Just to confirm, the room-temperature ML-estimated a-axis lattice constant of Nb4SiAs2 [I4/mcm, #140] is 8.99 Å.
Just to confirm, the room-temperature ML-estimated a-axis lattice constant of Ti2RuC [P6_3/mmc, #194] is 3.214 Å.
Just to confirm, the room-temperature ML-estimated a-axis lattice constant of In0.9Sb0.1 [R-3m, #166] is 11.64 Å.
Just to confirm, the room-temperature ML-estimated a-axis lattice constant of RbP3Rh [I4mm] is 7.34 Å.